ML-DFT (r2SCAN) gives La$_{2}$YCu$_{4}$Ga$_{3}$ (space group P-4m2) an absorptive part ε$_{2}$ of the interband dielectric function averaged from 800 to 2500 nm of 41.

ML-DFT (r2SCAN) predicts that TaScZr$_{2}$N$_{4}$ (space group Imma) has an absorptive part ε$_{2}$ of the interband dielectric function averaged from 800 to 2500 nm of 22.

ML-DFT (r2SCAN) predicts that Cu$_{2}$AgGa$_{2}$ (space group Cmmm) has an absorptive part ε$_{2}$ of the interband dielectric function averaged from 800 to 2500 nm of 35.

ML-r²SCAN+rVV10 predicts that O2CuAg3Sb4 (space group P-4m2) has an absorptive part ε$_{2}$ of the interband dielectric function averaged from 800 to 2500 nm of 24.

ML-DFT (r2SCAN) predicts that Ti9C6Bi2 (space group Cm) has an absorptive part ε$_{2}$ of the interband dielectric function averaged from 800 to 2500 nm of 35.

ML-DFT (r2SCAN) gives Y$_{3}$Zn$_{12}$Al (space group P4/mmm) an absorptive part ε$_{2}$ of the interband dielectric function averaged from 800 to 2500 nm of 46.

ML-DFT (r2SCAN) predicts that HfFeGaGe (space group P4/nmm) has an absorptive part ε$_{2}$ of the interband dielectric function averaged from 800 to 2500 nm of 38.

ML-DFT (r2SCAN) gives Ba$_{2}$LaMg$_{2}$ (space group C2/c) an absorptive part ε$_{2}$ of the interband dielectric function averaged from 800 to 2500 nm of 35.

ML-DFT (r2SCAN) predicts that HfCoN$_{2}$ (space group Amm2) has an absorptive part ε$_{2}$ of the interband dielectric function averaged from 800 to 2500 nm of 11.

ML-DFT (r2SCAN) gives ScNi5Au2 (space group Immm) an absorptive part ε$_{2}$ of the interband dielectric function averaged from 800 to 2500 nm of 51.

ML-DFT (r2SCAN) predicts that Yb$_{2}$Sc$_{12}$GeAs$_{3}$S$_{6}$ (space group C2/m) has an absorptive part ε$_{2}$ of the interband dielectric function averaged from 800 to 2500 nm of 22.

ML-DFT (r2SCAN) gives Y3Co4Ge4 (space group Immm) an absorptive part ε$_{2}$ of the interband dielectric function averaged from 800 to 2500 nm of 32.

ML-DFT (r2SCAN) gives Ta3Rh4Cu (space group P4/mmm) an absorptive part ε$_{2}$ of the interband dielectric function averaged from 800 to 2500 nm of 40.

ML-r²SCAN+rVV10 gives Ni$_{2}$SiTe$_{4}$ (space group R3m) an absorptive part ε$_{2}$ of the interband dielectric function averaged from 800 to 2500 nm of 27.

ML-DFT (r2SCAN) gives Sr$_{3}$SnSi$_{3}$ (space group Cmcm) an absorptive part ε$_{2}$ of the interband dielectric function averaged from 800 to 2500 nm of 19.

ML-DFT (r2SCAN) predicts that LaMg$_{2}$Al$_{6}$ (space group Immm) has an absorptive part ε$_{2}$ of the interband dielectric function averaged from 800 to 2500 nm of 41.

ML-DFT (r2SCAN) predicts that SrAuIn (space group P213) has an absorptive part ε$_{2}$ of the interband dielectric function averaged from 800 to 2500 nm of 35.

ML-DFT (r2SCAN) predicts that DyNiZn (space group Pnma) has an absorptive part ε$_{2}$ of the interband dielectric function averaged from 800 to 2500 nm of 43.

ML-DFT (r2SCAN) gives NbPd$_{9}$Al$_{2}$ (space group P4/mmm) an absorptive part ε$_{2}$ of the interband dielectric function averaged from 800 to 2500 nm of 37.

ML-DFT (r2SCAN) predicts that La$_{3}$RhGa$_{3}$Ge$_{2}$ (space group P-62m) has an absorptive part ε$_{2}$ of the interband dielectric function averaged from 800 to 2500 nm of 21.

ML-DFT (r2SCAN) gives Ba$_{3}$Zn$_{15}$Cu$_{6}$Ni$_{9}$Pt (space group Cm) an absorptive part ε$_{2}$ of the interband dielectric function averaged from 800 to 2500 nm of 46.

ML-r²SCAN+rVV10 gives Ir10Te3 (space group R-3m) an absorptive part ε$_{2}$ of the interband dielectric function averaged from 800 to 2500 nm of 44.

ML-DFT (r2SCAN) predicts that Sr$_{2}$ScRh$_{2}$ (space group P4/mbm) has an absorptive part ε$_{2}$ of the interband dielectric function averaged from 800 to 2500 nm of 26.

ML-DFT (r2SCAN) gives LaPd$_{6}$As$_{4}$ (space group P-6m2) an absorptive part ε$_{2}$ of the interband dielectric function averaged from 800 to 2500 nm of 41.